Surrogate-model predictions

* iron palladium (001)/cubic niobium nitride (100) stack: ML-predicted r2SCAN+rVV10 work of interfacial separation 3.86 J/m^2
* yttrium phosphide (100)/TbZn (100) stack: ML-predicted r2SCAN+rVV10 work of interfacial separation 1.85 J/m^2
* Ti₂AlN (0001)/ScPd₃ (110) stack: ML-predicted r2SCAN+rVV10 work of interfacial separation 4.53 J/m^2
* rock salt-type sodium fluoride (110) with an osmium (0001) overlayer: ML-predicted r2SCAN+rVV10 (remark: this method failed a lab check: a work of adhesion's change between two substrates) work of separation (WoS) 0.6 J/m^2
* niobium diantimonide (10-1)/molybdenum diboride (01-12) stack: ML-predicted r2SCAN+rVV10 work of interfacial separation 1.98 J/m^2
* fcc cobalt (110)/rhombohedral gallium oxide (01-12) stack: ML-predicted r2SCAN+rVV10 (remark: this method failed a lab check: work of separation) work of interfacial separation 1.8 J/m^2
* I41/amd Mo2N(001) on R3m NiS(10-11): ML-predicted r2SCAN+rVV10 work of interfacial separation 2.45 J/m^2
* tantalum diboride (10-11)/monoclinic gallium oxide (100) stack: ML-predicted r2SCAN+rVV10 (remark: this method failed a lab check: work of separation) work of interfacial separation 0.82 J/m^2